Estimated by a model fitted to DFT

Formula  Theory  Remark  Ideal work of separation [J/m²]
Zr(0001) on Al-ended LiAlO2(101) (γ-LiAlO2 structure)  surrogate r2SCAN+rVV10  this method failed a lab check: a work of adhesion's change between two substrates  2.4
Hf (10-10)/ZnO2H2 (001)  surrogate r2SCAN+rVV10  this method failed a lab check: work of separation  2.8
P21/c Ba2TiO4(10-1) on R-3c NdAlO3(11-20)  surrogate r2SCAN+rVV10  -  1.7
Ni (001)/BaO-terminated BaTiO3 (001)  surrogate r2SCAN+rVV10  this method failed a lab check: a work of adhesion's change between two substrates  0.8